Estimates, from a fitted model

Columns: ML-estimated bandgap [electronvolts]; ML-estimated Debye temperature θ_D [K]; ML-estimated fusion temperature [kelvin]
CsAuCl4 = 2.43 111 558
Cd6Si0.48Ge5.52O24H12 = 4.26 345 1023
rhombohedral KScTe2 (R-3m) = 1.69 212 1457
CsB(PtO3)2 = 2.06 276 1356
Cl12Ga3Pr = 5.45 166 491
Cs4Na12SnP4 = 0.90 201 843
VIO = 1.71 215 1476
Sr2Mg(BO2)6 = 7.32 525 1339
Cs3Hf2P5O18 = 6.57 346 1580
Tl2Rh2SeO3 = 0.60 203 1202
RbP3(TeO6)2 = 4.41 325 1012
AgB0.7Nd0.3Si2O6 = 4.41 459 1346
Na2BaS2O8 = 7.39 378 1134
cubic Li2KSb (Fm-3m) = 1.53 268 1039
cubic In2FeS3.8Se0.2 (Fd-3m) = 1.43 270 1391
SrLu4Ga2SiS12 = 2.99 278 1508